Estimates, from a fitted model

# ML-estimated bulk modulus B [GPa]
orthorhombic Os0.98Fe0.02N2 [Pnnm, orthorhombic] | 355
rubidium phosphide | 14.4
TlV2O5 | 42.1
Al0.41In0.03La0.504Nd0.056N | 136
SmO2 | 167
TbP2 | 84
orthorhombic BaCaGe [Pnma, orthorhombic] | 32.3
Cr0.78Ga0.22F2 | 54
Na2Ru6O13 | 164
Sr0.97Ca0.03Ni1.97N2 | 95
CuMo3I9Br | 19.2
tetragonal YbFeSe3 [P4mm, tetragonal] | 47.6
NbCuCoFe | 186
Ni5O8 | 167
MoCl6 | 11.3
ClTc2O9 | 16.1